1. C10H8Cl2HgN2Ga2 in C2/c: ML-r2SCAN+SOC valence-band spin-splitting constant 0.0000 eV Å
2. B4O3N2 in P1: ML-r2SCAN+SOC valence-band spin-splitting constant 0.0375 eV Å
3. K4MgF6 in P2_1: ML-r2SCAN+SOC valence-band spin-splitting constant 0.0613 eV Å
4. PrOBr in P4/nmm: ML-r2SCAN+SOC valence-band spin-splitting constant 0.0000 eV Å
5. K2TiBr4F2 in C2/m: ML-r2SCAN+SOC valence-band spin-splitting constant 0.0000 eV Å
6. LiVRhIn in F-43m: ML-r2SCAN+SOC valence-band spin-splitting constant 0.1834 eV Å
7. ordered Mg0.5Cd1.5P2O7 in P2_1/c: ML-r2SCAN+SOC valence-band spin-splitting constant 0.0000 eV Å
8. TlIn6Al8IrO24 in P2/m: ML-r2SCAN+SOC valence-band spin-splitting constant 0.0000 eV Å
9. Na2Li2SnO4 in C2/m: ML-r2SCAN+SOC valence-band spin-splitting constant 0.0000 eV Å
10. Ge3MoSe7O in I4_122: ML-r2SCAN+SOC valence-band spin-splitting constant 0.1421 eV Å
11. CsInSb2Cl8 in R-3: ML-r2SCAN+SOC valence-band spin-splitting constant 0.0000 eV Å
12. Sm9Sc2RhO18 in P21/c: ML-r2SCAN+SOC valence-band spin-splitting constant 0.0000 eV Å